Rough figures, taken from calculations and perturbed at random.

Density functional theory with approximate r²SCAN puts the maximum saddle-point energy of jumps in which the solute moves for V_{Ni}-mediated Ge_{Ni} diffusion in nickel disilicide (NiSi₂) (Fm3̄m, no. 225, fluorite-type) (remark: In r2SCAN the search met a form with two or more host atoms on other elements' sites, 3.1 eV under the path's top) at 0.6 eV.
Within approximate r²SCAN, the maximum saddle-point energy of jumps in which the solute moves for C migration by the vacancy mechanism in SnO2 (P42/mnm, rutile, on O's site, paired with a vacancy of O, charge 0, unpaired electrons: 2) (remark: At the lowest form or the saddle a carrier is only weakly bound, and spreads over much of the supercell) comes to 2.0 eV.
In this work, the maximum saddle-point energy of jumps in which the solute moves for V_{In}-mediated Ge_{In} diffusion in indium phosphide (InP) (doubly negative) at the approximate HSE06 level is about 2.48 eV.
Next is V_{Ga}-mediated Hf_{Ga} diffusion in gallium phosphide (GaP) (doubly negative), where approximate HSE06 puts the maximum saddle-point energy of jumps in which the solute moves at 1.0 eV.
